# Predictions of a model fitted to DFT for known or invented materials (not first-principles results)

Mn2VO3(PO4) (space group Cm) / ML-r2SCAN / electron effective mass 4.7 electron masses
RbCdTlS (space group F-43m) / ML-r2SCAN+rVV10 / electron effective mass 0.42 electron masses
Cs4K2Mo2NO4F15 (space group C2) / ML-r2SCAN / electron effective mass 36 electron masses
MgSe (space group F-43m) / ML-r2SCAN / electron effective mass 0.221 electron masses